Estimates, from a fitted model

Columns: ML-estimated formation enthalpy [eV per atom]; ML-estimated Debye temperature [kelvin]
Pd₆Cl₄O₂, -0.51 197
Co₂WIn, 0.03 306
NiH₂, 0.01 589
Y₀.₉₂Sc₀.₀₈H₁.₉, -0.77 496
CsAuCl4, -1.1 111
NbTe₃ (Cmcm, no. 63), -0.43 184
Fe₄I₂O₁₃, -1.1 529
BiSeCl, -0.67 149